# Estimates from a network trained on simulations for materials that may not exist (not first-principles results)

[ML-HSE06] magnesium copper sulfide (MgCu4S2) in P4_2/mnm, No. 136: predicted Eg = 0.09 eV
[ML-r²SCAN+U] Sr2Mn7Si4O22 in C2, No. 5: hole mass = 6.6 m_e
[ML-r2SCAN] Na3Ca2PN4 in C2/m, No. 12: modulus of rigidity (G) = 33.4 GPa
[ML-r²SCAN+rVV10 on a learned potential's paths] TaSbSe4 in C2/m, Se migration by the interstitial mechanism, path: the easiest: diffusion barrier = 0.32 eV
[ML-r²SCAN+U] nickel gallium oxide (Ni2GaO4) in Fd-3m, No. 227, Ga_Ni–Ni_Ga double antisite, charge: 0: close anti-site pair energy = 0.26 eV
[ML-r2SCAN] Ta6GaSn in Pm-3, (221) surface: E_surf = 2.16 J/m^2
[ML-r²SCAN+rVV10] glassy Al15.8Zr13.7Si6.5O64 (remark: a learned potential made the glass): formation energy per atom (E_form) = -3.33 eV atom⁻¹
[ML-r²SCAN+rVV10] glassy indium-silicon-sulfur (9 at.% In, 12 at.% Si and 79 at.% S) (remark: a learned potential made the glass): tensile modulus = 14.5 GPa
[ML-r²SCAN+rVV10] glassy Al21.8Si8.1Ti7O63 (remark: a learned potential made the glass): tensile modulus = 123 GPa
[ML-HSE06] Hg3C2S6 in R3, No. 146: predicted Eg = 2.23 eV
[ML-r2SCAN] Li3HfBrF10 in R3m, No. 160: static k value = 8.0
[ML-r²SCAN with HSE06's shift] glassy Te19.7Ti10.2Al4.1O66 (remark: a learned potential made the glass; this method failed a lab check): predicted E_Tauc = 3.65 eV
[ML-r²SCAN with HSE06 band edges] Al2NP in R3m, No. 160, N_i (remark: further charges may be stable): (+/0) defect level above the top of the valence band = 0.97 eV
[ML-r²SCAN+rVV10 with HSE06 band edges] monolayer MoSSe (Se side down) on Cd(10-10) (remark: this method failed a lab check): n-type barrier height = 0.68 eV
[ML-r²SCAN+rVV10 with HSE06 band edges] Fm-3m Ca(111) on P63mc GaN(11-20) (remark: this method failed a lab check): n-type barrier height = 1.22 eV
[ML-r²SCAN with HSE06 band edges] ScGe on F-terminated diamond(111) (remark: this method failed a lab check): n-type barrier height = 0.66 eV